{"formula": "olivine-type Ca2SiS4", "case": "vanadium dopant on a calcium site", "xc": "ML-HSE06", "remark": "further charges may be stable", "(+1/0) thermodynamic transition level above the valence band edge [eV]": 1.3}
{"formula": "In2SbP", "sg": "C2/c", "case": "P on In's site", "xc": "ML-r²SCAN+rVV10 with HSE06 band edges", "remark": "further charges may be stable", "(+1/0) thermodynamic transition level above the valence band edge [eV]": 0.5}
{"formula": "rhombohedral ordered In0.5Al0.5I", "sg": "R3m", "case": "missing iodine atom", "xc": "ML-HSE06", "remark": "further charges may be stable", "(+1/0) thermodynamic transition level above the valence band edge [eV]": 0.8}
{"formula": "MgV2O6", "sg": "Pbcn", "case": "interstitial O", "xc": "ML-HSE06", "remark": "further charges may be stable", "(+1/0) thermodynamic transition level above the valence band edge [eV]": 1.5}
{"formula": "rhombohedral Ga3ScO6", "sg": "R-3", "case": "silicon dopant on a gallium site", "xc": "ML-r²SCAN with HSE06 band edges", "remark": "further charges may be stable", "(+1/0) thermodynamic transition level above the valence band edge [eV]": 5.2}
{"formula": "hexagonal Ba3(BO3)As", "sg": "P63/mmc", "case": "arsenic antisite on the boron site", "xc": "ML-r²SCAN with HSE06 band edges", "remark": "further charges may be stable", "(+1/0) thermodynamic transition level above the valence band edge [eV]": 0.1}
{"formula": "orthorhombic Sc2Zr2O7", "sg": "Amm2", "case": "niobium dopant on a zirconium site", "xc": "ML-r²SCAN with HSE06 band edges", "remark": "further charges may be stable", "(+1/0) thermodynamic transition level above the valence band edge [eV]": 3.9}
{"formula": "orthorhombic SrY2O4", "sg": "Cmcm", "case": "lanthanum dopant on a strontium site", "xc": "ML-HSE06", "remark": "further charges may be stable", "(+1/0) thermodynamic transition level above the valence band edge [eV]": 4.7}
{"formula": "cubic SrO", "sg": "Fm-3m", "case": "chlorine dopant on an oxygen site", "xc": "ML-r²SCAN with HSE06 band edges", "remark": "further charges may be stable", "(+1/0) thermodynamic transition level above the valence band edge [eV]": 4.8}
{"formula": "Al4(P2S6)3", "sg": "C2", "case": "As on S's site", "xc": "ML-HSE06", "remark": "further charges may be stable", "(+1/0) thermodynamic transition level above the valence band edge [eV]": 1.1}
{"formula": "monoclinic Y2O2(O2)", "sg": "C2/m", "case": "nitrogen dopant on an oxygen site", "xc": "ML-HSE06", "remark": "further charges may be stable", "(+1/0) thermodynamic transition level above the valence band edge [eV]": 2.1}
{"formula": "monoclinic ScCuO2(SO3)2", "sg": "P21/c", "case": "hydrogen at an interstitial site", "xc": "ML-DD-RSH-CAM", "remark": "further charges may be stable", "(+1/0) thermodynamic transition level above the valence band edge [eV]": 3.3}
{"formula": "Ba2SiPo2S2", "sg": "P21/m", "case": "Nb on Po's site", "xc": "ML-r²SCAN+rVV10 with HSE06 band edges", "remark": "further charges may be stable", "(+1/0) thermodynamic transition level above the valence band edge [eV]": 0.6}
{"formula": "triclinic Mn3Sb2PbSeS6", "sg": "P-1", "case": "vanadium dopant on a manganese site", "xc": "ML-DD-RSH-CAM", "remark": "further charges may be stable", "(+1/0) thermodynamic transition level above the valence band edge [eV]": 0.9}
{"formula": "orthorhombic MgGa2O4", "sg": "Pna21", "case": "titanium dopant on a gallium site", "xc": "ML-HSE06", "remark": "further charges may be stable", "(+1/0) thermodynamic transition level above the valence band edge [eV]": 4.0}
{"formula": "BaSnP2", "sg": "I-42d", "case": "P vacancy", "xc": "ML-HSE06", "remark": "further charges may be stable", "(+1/0) thermodynamic transition level above the valence band edge [eV]": 0.7}